1. In4Au3MgSr2 [No. 115]: ML-DFT (r2SCAN) absorptive part of the interband relative permittivity at 2 eV 12.4
2. SbRu3 [No. 59]: ML-DFT (r2SCAN) absorptive part of the interband relative permittivity at 2 eV 37.1
3. Sn4Pt [No. 68]: ML-DFT (r2SCAN) absorptive part of the interband relative permittivity at 2 eV 35.3
4. Sc4PS3 [No. 221]: ML-DFT (r2SCAN) absorptive part of the interband relative permittivity at 2 eV 1.78
5. RhNAuSn [No. 216]: ML-DFT (r2SCAN) absorptive part of the interband relative permittivity at 2 eV 12.3
6. PtPd8As2 [No. 71]: ML-DFT (r2SCAN) absorptive part of the interband relative permittivity at 2 eV 19.0
7. Al6In12Ga6B2Ir [P4mm]: ML-DFT (r2SCAN) absorptive part of the interband relative permittivity at 2 eV 28.1
8. Zn4Au2Ce [No. 136]: ML-DFT (r2SCAN) absorptive part of the interband relative permittivity at 2 eV 22.6
9. In6Ag9Sb10Pd20 [No. 25]: ML-DFT (r2SCAN) absorptive part of the interband relative permittivity at 2 eV 14.3
10. W2Ge [No. 164]: ML-DFT (r2SCAN) absorptive part of the interband relative permittivity at 2 eV 23.4
11. CaPt2W [No. 123]: ML-DFT (r2SCAN) absorptive part of the interband relative permittivity at 2 eV 18.5
12. Y4NiZn3 [Pmmm]: ML-DFT (r2SCAN) absorptive part of the interband relative permittivity at 2 eV 13.4